Formula; Symmetry; Case; Theory; Remark; Result
CaMgGe2O6; C2/c; Tm on Ca's site, in the growth that favours it most; ML-r²SCAN with HSE06 band edges; further charges may be stable; defect formation energy E^f for a mid-gap Fermi level -0.6 eV
Cu4WO5; P42/mnm; (211) surface, from the bulk band edges; ML-r2SCAN; -; ionization potential 5.1 eV
SrAg2GaGe; Imm2, #44; (310)-oriented surface; an ML model of the study of adsorption in HSE06+D4 (starting from r²SCAN's structures); -; ΔE_F* (HSE06+D4) -1.7 eV
Ti2CdGa5Ru3; C2, #5; (20-1)-oriented surface; ML-r2SCAN; -; surface energy σ 1.4 J/m^2
As(01-12)/1L-Bi2Te3; -; -; ML-r²SCAN+rVV10; -; unrelaxed W_sep 0.3 J/m^2
non-crystalline MgO–In2O3–SiO2 (85.2 mol% MgO, 9.3 mol% In2O3, 5.5 mol% SiO2); -; -; ML-r²SCAN+rVV10; a learned potential made the glass; formation energy relative to the pure elements -2.6 eV atom⁻¹
Li6InGaTe2S4; P-1, #2; -; ML-r2SCAN; -; estimated band gap 2.6 eV
V2MnCoIr2Ga2; P-4m2, #115; -; ML-r2SCAN; -; formation energy per atom -0.5 eV atom⁻¹
Y2AgGa; Fm-3m, #225; -; ML-r2SCAN; -; modulus of rigidity (G) 35 GPa
VRh3(110) contact to Sr3SiO5(110); -; -; ML-r²SCAN+rVV10 with HSE06 band edges; this method failed a lab check; Schottky barrier height for electrons 2.8 eV
Sr2I3F; C2/m, #12; -; ML-HSE06; -; estimated band gap 4.8 eV
polonium; Pm-3m, #221; -; ML-r2SCAN; -; room-temperature resistivity 16 μΩ-cm